Values estimated by a neural network for possibly hypothetical materials (not simulated directly)

ML-r2SCANh run on K4O5Re (I4) finished: low-frequency dielectric constant = 8.8
ML-r2SCAN+rVV10 run on Cs3As2Cl9 (Pnma) finished: low-frequency dielectric constant = 12.2
ML-r2SCAN run on CrK9O14Pa2Rb (P212121) finished: low-frequency dielectric constant = 9.7
ML-r2SCAN run on Be2GeLu2O7 (P-421m) finished: low-frequency dielectric constant = 12.3
ML-r2SCAN run on CaHfSe6Y2 (Imma) finished: low-frequency dielectric constant = 18.7
ML-r2SCANh run on AgAu3Er2Lu2S8 (R-3c) finished: low-frequency dielectric constant = 12.5
ML-r2SCAN run on BaO6RuV (P312) finished: low-frequency dielectric constant = 27.9
ML-r2SCAN run on LuMo2NaO8 (P-1) finished: low-frequency dielectric constant = 11.3
ML-r2SCAN+rVV10 and HSE06 run on MnPRb (I-4c2) finished: low-frequency dielectric constant = 9.8
ML-r2SCANh run on Bi2O9Y4 (P1) finished: low-frequency dielectric constant = 15.6
ML-r2SCAN+U run on Y2CuFeO5 (Pmn21) finished: low-frequency dielectric constant = 16.9
ML-HSEsol run on BKLi2O3 (Pm) finished: low-frequency dielectric constant = 7.2
ML-r2SCAN and r2SCAN+rVV10 run on Be2Al3As3Te2 (Imm2) finished: low-frequency dielectric constant = 9.6
ML-r2SCAN run on CaTeO3 (R3m) finished: low-frequency dielectric constant = 8.2
ML-r2SCAN+U+rVV10 and HSE06 run on Br5Cd2Cl15PdW3 (Cc) finished: low-frequency dielectric constant = 6.25
ML-r2SCAN run on S4SbTl3 (P-421c) finished: low-frequency dielectric constant = 24.2
ML-r2SCAN run on Cl2GeS3TeZn (Cm) finished: low-frequency dielectric constant = 10.8
ML-r2SCAN run on GaNi3O6Sc (R3m) finished: low-frequency dielectric constant = 11.7
ML-r2SCANh run on BaGe2N5Nb (P21) finished: low-frequency dielectric constant = 15.6
ML-r2SCAN run on AlN2Y (P3121) finished: low-frequency dielectric constant = 17.7
ML-r2SCAN run on O6PtTi2 (P21/c) finished: low-frequency dielectric constant = 40.6
ML-r2SCAN run on Ga2O9ScY3 (P-3c1) finished: low-frequency dielectric constant = 25.5
ML-r2SCANh run on CsHgMg2RbS4 (P21212) finished: low-frequency dielectric constant = 8.9
ML-r2SCAN and r2SCAN+rVV10 run on Al2Te4Zn (I-42m) finished: low-frequency dielectric constant = 9.7